Estimates, from a fitted model

Columns: ML-estimated thermal conductivity k [W/(m K)]; ML-estimated average volume per atom [Å³]
Ni₅BiB₂, 17.7, 11.26
CsPO3, 1.53, 18.75
Gd₄ErBSe₃S₆, 0.93, 22.3
LiSc₂F₇, 4.37, 12.40
Ba₂MnAs₄H₆O₁₆, 1.79, 12.30
CeSn12Fe4, 5.00, 21.0
CeAs2Zn, 1.93, 22.4
Ce0.56Ho0.44, 7.8, 33.3